A fitted model's guesses (not simulated directly).

formula  symmetry  functional  result
CsKAgRh  P4/mmm  ML-r²SCAN+rVV10  D(E_F) with spin-orbit interaction 0.549 per eV per atom
ScBN  P6₃/mmc  ML-r2SCAN  Q_LSP (−ε′/ε″) at 633 nm 0.12
Sc10Al6InCuBi3Pt4  C2/m  ML-r2SCAN  hyperbolic bandwidth 0.000 eV
ZnIn₂MoO₆  P1  ML-r²SCAN+U  lattice vibrational free energy at 200 K 49.4 meV/atom